Compound & Symmetry & Case & Method & Remark & Result \\
\hline
RhCuZn2(001) surface & P4/mmm & - & an ML model of the study of adsorption in HSE06+D4 (starting from r2SCAN's structures) & - & energy of adsorption of oxygen from D4-corrected HSE06 0.51 eV \\
Ni2Pd3Ru & Pm & - & ML-r²SCAN & - & E_form 0.08 eV per atom \\
Ca5Al2Sb6 & Pbam & - & ML-r2SCAN0 & - & high-frequency dielectric constant 10.2 \\
K5CuO2Se & P21/m & - & ML-r2SCAN+rVV10 & - & hole effective mass m_p* 11.2 m_e \\
Sr3GeO(100) (Pnma)/scandium niobate (110) (P2/c) heterostructure & - & - & ML-r2SCAN+rVV10 with HSE06 band edges & - & valence band step from ScNbO4 to Sr3GeO 4.77 eV \\
Cs3K2CuSb2 & Pm & - & ML-r2SCAN+rVV10 & - & modulus of rigidity (G) 6.8 GPa \\
a-Al25.1Si9.9B3O62 & - & - & ML-r2SCAN+rVV10 & a learned potential made the glass & Young's modulus 114 GPa \\
AsS3 & R32 & neutral S vacancy, S-rich & ML-r2SCAN+rVV10 & - & defect formation enthalpy ΔH_f 0.54 eV \\